Calculated results with some random noise added

Within approximate HSE06, a single C atom replacing O with the N-on-O substitution as its nearest neighbour in α-quartz SiO2 is found to have a +1/0 thermodynamic level below the CBM of 4.34 eV.

The nearest-neighbour pair of a vacancy left by a missing O atom and Ti at a site normally held by Hf in HfSiO4 [I41/amd] was studied in approximate HSE06, where its ε(-1/-2) measured down from the conduction band edge equals 1.37 eV.

Within approximate HSE06, the Ti_Al-Zn_Al complex in α-Al2O3 is found to have a -1/-2 thermodynamic level below the CBM of 1.85 eV.

Substitutional S on the N site adjacent to the N_i defect in 2H-AlN was studied in approximate HSE06, where its distance of the +1/0 level below the conduction band equals 3.71 eV.

Within approximate HSE06, the Ba_Hf-Li_i complex in monoclinic HfO2 [P21/c] (remark: the host may rearrange around Ba_Hf–Li_i(+1)) is found to have a depth of the +1/-1 level below the CBM of 4.38 eV.

Substitutional Sc on the Si site paired with an interstitial C atom at nearest-neighbour distance in 4H-SiC was studied in approximate HSE06, where its distance of the 0/-1 level below the conduction band equals 0.76 eV.

N on O's site next to Y on Zr's site in HfZrO4 [Pc] (an ordered alloy) was studied in approximate HSE06 (remark: the host may rearrange around N_O–Y_Zr(+6); N_O–Y_Zr(+6) may not be converged; the host may rearrange around N_O–Y_Zr(+4); N_O–Y_Zr(+4) may not be converged), where its charge transition level (+6/+4) below the conduction band minimum equals 4.95 eV.

Within approximate HSE06, a complex of substitutional Au on the Si sublattice and a F atom at an interstitial site in Si-I is found to have a E_C − ε(+1/0) of 1.13 eV.

Within approximate HSE06, S occupying one N site paired with O substituting for N at nearest-neighbour distance in wurtzite GaN [P63mc] is found to have a +2/0 level below the conduction band minimum of -0.07 eV.